These calculated values have been blurred a little, so none is exact

## BN (P63/mmc), diffusing Na interstitials, q = +1, hexagonal
approximate r2SCAN results
migration enthalpy (within the (0 0 1) plane): 0.57 eV